Crystal & Space group & Theory & 700–1350 nm absorption cross section per volume of a sphere in water in the small-particle limit [μm²/μm³] \\
\hline
Sr7Ga7Sn4Ru & P6/mmm & ML-r²SCAN & 4.5 \\
Ni4Sb3Se5 & #146 & ML-r²SCAN & 4.9 \\
Sc5As4Se & #160 & ML-r²SCAN & 5.4 \\
Ca8Y56ZnAu & P-1 & ML-r²SCAN & 6.0 \\
intermetallic La2AgZn16 & #160 & ML-r²SCAN & 3.9 \\
Ca5PdAu2 & Pbam & ML-r²SCAN & 5.5 \\
Ta2Ga3SiB23W11 & #38 & ML-r²SCAN & 4.2 \\
intermetallic MgPdTa & #216 & ML-r²SCAN & 4.9 \\
hafnium nickel silicide (Hf2Ni3Si5) & #72 & ML-r²SCAN & 4.9 \\
lanthanum nickel phosphide (LaNi2P2) & #139 & ML-r²SCAN & 7.7 \\
Zn5Sn3Pd2Pt5Rh3 & #119 & ML-r²SCAN & 5.2 \\
Sc12CoPd6Rh2Au3 & P4/mmm & ML-r²SCAN & 7.2 \\